# Properties predicted by machine learning (not first-principles results)

With ML-r²SCAN, we obtain for potassium tetrafluoropalladate(II) (space group P2<sub>1</sub>/c) an electronic permittivity of 2.3.
Calculations on a-As–N–H (43 at.% As, 30 at.% N and 27 at.% H, ρ = 2.321 g/cm³) with ML-r²SCAN (remark: a learned potential made the glass) yield a static dielectric constant of 11.
Calculations on K2VSbS5 (space group P21/m) with ML-r²SCAN yield a static permittivity of 11.
With ML-r²SCAN, we obtain for TlBa<sub>5</sub>Cd<sub>2</sub>InSe<sub>8</sub> (space group Aea2) a shear modulus of 17 GPa.
Calculations on nickel titanium trioxide (space group R-3) (at a temperature of 300 K) with ML-r²SCAN+U yield an isotopically pure lattice thermal conductivity of 12 W/(m K).
Calculations on Zn<sub>2</sub>Ga<sub>6</sub>CuNi<sub>3</sub> (space group Cmme) with ML-PBEsol yield a phonon-limited resistivity at 300 K of 13 μΩ cm.
With an ML model of a learned potential, we obtain for a-Si–Sb–Te–Se (14 at.% Si, 16 at.% Sb, 66 at.% Te and 4 at.% Se) a density of 5.2 g/cm³.
Calculations on NaLiO<sub>2</sub> (space group P4/mmm) with ML-r²SCAN+U and HSE06 yield a static permittivity of 8.
Calculations on the bismuth (0001)/lanthanum indate (010) interface with ML-r²SCAN+rVV10 with HSE06 band edges yield an electron barrier of 1.6 eV.
Calculations on NaLuCa<sub>6</sub>S<sub>8</sub> (space group P-3m1) (temperature: 300) with ML-r²SCAN yield a mean lattice thermal conductivity with one isotope of each element at 300 K by the Boltzmann equation in r2SCAN of 7 W/(m K).
With ML-r²SCAN+U, we obtain for a Cr<sub>3</sub>TiO<sub>6</sub>(10-14) slab (space group R-3) an ionization energy of 5.1 eV.
With ML-r²SCAN+rVV10, we obtain for a cubic palladium (111)/monoclinic LSO (20-1) junction (remark: this method failed a lab check) a work of separation of 1.2 J/m².
Calculations on AgAlTeS (space group Cc) with ML-r²SCAN+rVV10 (remark: without LO-TO splitting) yield a top optical phonon of 421 cm-1.
With ML-HSE06 + SOC, we obtain for the In<sub>0.25</sub>Al<sub>0.5625</sub>Ga<sub>0.1875</sub>As<sub>0.5</sub>Sb<sub>0.5</sub>/In<sub>x</sub>Al<sub>1−x</sub>As (x = 0.625) heterojunction on GaSb(001) (remark: this method failed a lab check) an electron barrier from the first layer into the second of -0.5 eV.
Calculations on CuZn2TeO6 (space group Ibca) with ML-HSE06 yield an estimated band gap of 3.4 eV.
With ML-r²SCAN, we obtain for a-Ce–In–As–Se (13 at.% Ce, 8 at.% In, 24 at.% As and 55 at.% Se) (remark: a learned potential made the glass) a static dielectric constant of 17.
Calculations on the (210) surface of Y24Cu7Ge16Rh (space group Pnma) with ML-r²SCAN yield a work function of 3.5 eV.
With ML-r²SCAN, we obtain for amorphous As35Ge19Ti46 (remark: a learned potential made the glass) a static dielectric constant of 19.
Calculations on CdTi<sub>3</sub>Zn<sub>4</sub> (space group Pmmm) with ML-r²SCAN yield a shear modulus of 55 GPa.
Calculations on Se and C on each other's sites in Al4C2SeS (space group P3m1) (charge: 0) with ML-r²SCAN yield an energy to exchange two nearby atoms of 1.4 eV.
Calculations on Fm-3m CaS(100) on P63/mmc CuAlO2(11-20) with ML-r²SCAN+rVV10 with HSE06 band edges yield a valence offset (film less substrate) of 0.0 eV.
Calculations on Rb2UCl5 (rubidium uranium chloride) (space group No. 62) with ML-r²SCAN+U+rVV10 yield a bulk modulus of 21 GPa.
Calculations on Y<sub>5</sub>Si<sub>3</sub> deposited on boron arsenide (110) with ML-r²SCAN yield an interface energy of -0.6 J/m².
With an ML model of the study of a defect (r²SCAN, against HSE06's band edges), we obtain for P on Lu's site in Lu2O2Se (space group P-3m1) (remark: further charges may be stable) a defect's formation energy in mid-gap, under the growth that favours it of 3.2 eV.